Machine-learning estimates, not calculations

Formula & System & Method & Pair binding energy (Li_Hf[3-] + N_i[-] -> (Li_Hf-N_i)[4-], energy cost of separating the pair) [eV] \\
\hline
ferroelectric orthorhombic HfO2 & Li_Hf-N_i pair & estimated HSE06 & -0.2 \\